Estimates for ideal, clean interfaces

surrogate r2SCAN+rVV10 gives Cmcm YGe(111) on P4/mmm NbIr(101) a work of separation of 2.9 J/m2. surrogate r2SCAN+rVV10 predicts that a monoclinic Ag2SiS3(001)/tetragonal CaO2(001) junction has a work of separation of 0.4 J/m2. surrogate r2SCAN+rVV10 predicts that P42/mnm MgF2(110) on Imma BaPbO3(121) has a work of separation of 0.8 J/m2. surrogate r2SCAN+rVV10 predicts that a hexagonal Ta2GaC(0001)/triclinic CaGe2O5(010) junction (remark: this method failed a lab check: work of separation) has a work of separation of 1.9 J/m2. surrogate r2SCAN+rVV10 predicts that P63/mmc Cd(10-11) on I4/mcm CuAl2(101) has a work of separation of 1.7 J/m2. surrogate r2SCAN+rVV10 predicts that a rhombohedral Ni3S2(10-11)/cubic Cu3Au(100) junction has a work of separation of 2.2 J/m2. surrogate r2SCAN+rVV10 predicts that a tetragonal WSi2(101)/rhombohedral MoB2(10-14) junction has a work of separation of 3.3 J/m2. surrogate r2SCAN+rVV10 predicts that an orthorhombic Nb2B3(010)/rhombohedral Ba2PCl(10-14) junction (remark: this method failed a lab check: work of separation) has a work of separation of 1.4 J/m2. surrogate r2SCAN+rVV10 predicts that the interface between Tl(0001) and fluorite-type SrF2(111) (remark: this method failed a lab check: a work of adhesion's change between two substrates) has a work of separation of 0.3 J/m2. surrogate r2SCAN+rVV10 predicts that Cmcm AgCuS(100) on P63mc PbI2(0001) has a work of separation of 0.2 J/m2. surrogate r2SCAN+rVV10 predicts that R-3m B(01-12) on I-4 Cu2ZnSnS4(100) has a work of separation of 2.3 J/m2. surrogate r2SCAN+rVV10 gives I-42d ZnGeAs2(100) on Fm-3m AgCl(110) a work of separation of 0.8 J/m2.